Machine-learning estimates, not calculations

Q: What does estimated r2SCAN+rVV10 give for R-3m Bi(01-12) on I4/mcm Zr2Ni(110)?
A: The work of separation is 2.46 J/m².

Task: estimate the estimated r2SCAN+rVV10 result for CuSe₂ (010) on Cu₆Sn₅ (001).
Answer: work of separation 1 J/m²

Task: estimate the estimated r2SCAN+rVV10 result for P63/mmc PtSb(10-10) on P63/mmc Hf3Al3C5(0001).
Answer: work of separation 2.27 J/m²

Q: What does estimated r2SCAN+rVV10 give for TiSi₂ (010) (Cmcm) on BaBr₂ (001) (remark: this method failed a lab check: work of separation)?
A: The work of separation is 0.69 J/m².

Task: estimate the estimated r2SCAN+rVV10 result for LaSb (100) on MgF₂ (100) (remark: this method failed a lab check: work of separation).
Answer: work of separation 0.73 J/m²

Q: What does estimated r2SCAN+rVV10 give for Ta (111) on MgAu (100)?
A: The work of separation is 3.52 J/m².

Task: estimate the estimated r2SCAN+rVV10 result for ZrB₁₂ (100) on Gd₂BiO₂ (101).
Answer: work of separation 2.2 J/m²

Q: What does estimated r2SCAN+rVV10 give for ZrSiS (001) on TbMg (100)?
A: The work of separation is 2.02 J/m².